Within ML-r2SCAN with HSE06 band edges, an interstitial hydrogen atom in Sr2NaO2Br in No. 166 (remark: further charges may be stable) is found to have a (-/0) acceptor level above the valence band of 3.60 eV.

Within ML-r2SCAN+rVV10 with HSE06 band edges, a tantalum monovacancy in TaFeCoBe in No. 216 (remark: further charges may be stable) is found to have a (-/0) acceptor level above the valence band of 0.81 eV.

In on Cd's site in HgCdTe2 in Pmn21 was studied in ML-r2SCAN+rVV10 with HSE06 band edges (remark: further charges may be stable), where its (-/0) acceptor level above the valence band equals 0.91 eV.

Within ML-r2SCAN with HSE06 band edges, Cr on Cd's site in Ag2CdZn3Ga2S8 in P1 (remark: further charges may be stable) is found to have a (-/0) acceptor level above the valence band of 2.40 eV.

A cobalt-on-calcium substitution in calcium thiogallate in No. 70 was studied in ML-r2SCAN+rVV10 with HSE06 band edges (remark: further charges may be stable), where its (-/0) acceptor level above the valence band equals 2.43 eV.

Cu on Ga's site in CsRbLiGaP2 in P-1 was studied in ML-DD-RSH-CAM (remark: further charges may be stable), where its (-/0) acceptor level above the valence band equals 0.82 eV.

Within ML-r2SCAN with HSE06 band edges, a carbon-on-phosphorus substitution in gallium phosphide in No. 216 (remark: further charges may be stable) is found to have a (-/0) acceptor level above the valence band of 0.04 eV.

A niobium-on-molybdenum substitution in HfMoO4 in No. 141 was studied in ML-r2SCAN (remark: further charges may be stable), where its (-/0) acceptor level above the valence band equals 1.70 eV.

Within ML-r2SCAN with HSE06 band edges, a nickel-on-gallium substitution in Ga4As3P in No. 215 (remark: further charges may be stable) is found to have a (-/0) acceptor level above the valence band of 0.37 eV.

A gallium-on-germanium substitution in Li2AlAgGe2S7 in No. 5 was studied in ML-r2SCAN with HSE06 band edges (remark: further charges may be stable), where its (-/0) acceptor level above the valence band equals 0.71 eV.

Within ML-r2SCAN with HSE06 band edges, a carbon-on-oxygen substitution in copper scandium oxide in No. 166 (remark: further charges may be stable) is found to have a (-/0) acceptor level above the valence band of 1.72 eV.

Within ML-HSE06, a calcium-on-lithium substitution in lithium boron nitride in No. 14 (remark: further charges may be stable) is found to have a (-/0) acceptor level above the valence band of 4.14 eV.

An iridium-on-zinc substitution in CaZnSi2O6 in No. 15 was studied in ML-HSE06 (remark: further charges may be stable), where its (-/0) acceptor level above the valence band equals 5.47 eV.

Within ML-r2SCAN with HSE06 band edges, a nitrogen-on-oxygen substitution in YAM (YAM) (remark: further charges may be stable) is found to have a (-/0) acceptor level above the valence band of 2.44 eV.

Within ML-HSE06, Os on Ru's site in RuOsTe4 in P2/m (remark: further charges may be stable) is found to have a (-/0) acceptor level above the valence band of 0.76 eV.

Se on Cd's site in BeCdHgSe3 in R3m was studied in ML-DD-RSH-CAM (remark: further charges may be stable), where its (-/0) acceptor level above the valence band equals 1.42 eV.

Within ML-HSE06, an iron-on-magnesium substitution in CaMg2Bi2 in No. 164 (remark: further charges may be stable) is found to have a (-/0) acceptor level above the valence band of 0.73 eV.

Within ML-r2SCAN with HSE06 band edges, a nickel-on-scandium substitution in scandium vanadate in No. 14 (remark: further charges may be stable) is found to have a (-/0) acceptor level above the valence band of 1.58 eV.

A strontium monovacancy in distrontium germanide in No. 62 was studied in ML-HSE06 (remark: further charges may be stable), where its (-/0) acceptor level above the valence band equals 0.02 eV.

A silver monovacancy in AgIn5S8 in No. 51 was studied in ML-HSE06 (remark: further charges may be stable), where its (-/0) acceptor level above the valence band equals 0.19 eV.

Within ML-r2SCAN with HSE06 band edges, Sn on Bi's site in Bi2Mg4O9 in P-3c1 (remark: further charges may be stable) is found to have a (-/0) acceptor level above the valence band of 1.18 eV.

Nitrogen on the beryllium site in Be7SiN6 in No. 115 was studied in ML-HSE06 (remark: further charges may be stable), where its (-/0) acceptor level above the valence band equals 2.21 eV.

Within ML-HSE06, an oxygen-on-silicon substitution in Ba3Sr2Ga5Si2N11 in No. 121 (remark: further charges may be stable) is found to have a (-/0) acceptor level above the valence band of 2.08 eV.

Within ML-r2SCAN with HSE06 band edges, Li on Sr's site in Sr2TaN3 in Cmc21 (remark: further charges may be stable) is found to have a (-/0) acceptor level above the valence band of 0.57 eV.